# Learned estimates of DFT results for possibly hypothetical materials (not first-principles results)

With ML-r2SCAN+rVV10 with HSE06 band edges, we obtain for a Zr(Sm) center in Sm3Au3Bi4 (I-43d) (growth conditions giving the lowest defect formation energy) (remark: further charges may be stable) a formation energy with Fermi level in mid gap of 0.69 eV.
With ML-HSE06, we obtain for K2Ag2ZrSe3S (P1) an estimated band gap of 2.54 eV.
Calculations on the SrGeO3/LaScO3 interface on SrTiO3(001) with an ML model of a dielectric-dependent hybrid with spin–orbit coupling (remark: this method failed a lab check) yield an electron barrier from the first layer into the second of 3.95 eV.
Calculations on CaMgSn2O6 (C2/c) with ML-HSE06 yield an electronic permittivity of 3.27.
With ML-r2SCAN, we obtain for Sc3ZrN4 (R-3m) a plasma frequency of 4.52 eV.
Calculations on the In0.4375Ga0.5625As0.6875P0.3125/GaAsP (P fraction 0.1875) interface on InP(001) with ML-HSE06 with spin–orbit coupling (remark: this method failed a lab check) yield a hole barrier from the first layer into the second of -0.19 eV.
Calculations on amorphous Si0.52Al0.48O1.581N0.119 with an ML model of a learned potential yield a density of 2.55 g/cm³.
With an ML model of the study of adsorption in HSE06+D4 (starting from r2SCAN+rVV10's structures), we obtain for LiGaGe2O6(20-1) surface (C2/c) an adsorption energy of O by HSE06+D4 of 3.60 eV.
Calculations on Cu10Cd3Zn2Ge5O20(130) surface (I4) with ML-r2SCAN yield an ionization potential of 4.82 eV.
With ML-HSE06, we obtain for Sc2(SO4)3 (scandium sulfate) (R-3c) an estimated band gap of 6.64 eV.
With ML-HSE06 with spin–orbit coupling, we obtain for InP/InAs0.6875P0.3125 on Al0.8125Ga0.1875Sb(001) (remark: this method failed a lab check) an electron barrier from the first layer into the second of -0.31 eV.
Calculations on the PbTiO3/AgNbO3 interface on SrTiO3(001) with an ML model of a dielectric-dependent hybrid with spin–orbit coupling (remark: this method failed a lab check) yield a hole barrier from the first layer into the second of 0.27 eV.
Calculations on MgSrZnP2 (Cmc21) with ML-r2SCAN+rVV10 yield a mean electron mass of 0.36 electron masses.
With ML-HSE06, we obtain for Pd2F7 (P-1) an estimated band gap of 2.02 eV.
With ML-r2SCAN, we obtain for amorphous Fe56Si26B18 (remark: a learned potential made the glass) a density of 6.34 g/cm³.
Calculations on LaNdO3(01-12) surface (P3m1) (from the bulk band edges) with ML-r2SCAN (remark: 4f levels left out) yield an ionization potential of 4.68 eV.